Learned estimates of DFT results for possibly hypothetical materials (not simulated directly):

We ran ML-r2SCAN meta-GGA on tetragonal Yb2Cu2Tl in P4/mbm, No. 127 and found that its bulk modulus B0 is 60 GPa.
We ran ML-r2SCAN+rVV10 on the ScPO4 (100)/Rh (111) interface (remark: this method failed a lab check) and found that its interfacial cleavage energy is 0.84 J m-2.
We ran ML-r2SCAN+rVV10 on Bi0.39Pb0.35Sn0.26O1.455 glass (remark: a learned potential made the glass) and found that its tensile modulus is 41.7 GPa.
When orthorhombic LiZn2InSeS3 in Pmn21, No. 31 is calculated with ML-r2SCAN+rVV10, the conduction-band effective mass is 0.233 mₑ.